Surrogate-model predictions

theta-Al$_2$O$_3$, vanadium interstitial next to substitutional Ag on the Al site by ML-estimated DFT-HSE06 -> complex binding energy for (Ag$_{Al}$-vanadium$_{i}$)$^{×}$ formed from Ag$_{Al}$′′ + vanadium$_{i}^{••}$ (energy released on pairing) 2.91 eV
4H-SiC, nearest-neighbour configuration of the Sb-on-C substitution and the P_C substitutional defect by ML-HSE06 -> neutral complex dissociation energy -0.32 eV